A fitted model's guesses for possibly hypothetical materials (not simulated directly)

monolayer hafnium disulfide supported on aluminum(110) by ML-r²SCAN+rVV10 => unrelaxed work of separation 0.73 J/m²
monolayer hafnium diselenide supported on osmium(0001) by ML-r²SCAN+rVV10 => unrelaxed work of separation 1.22 J/m²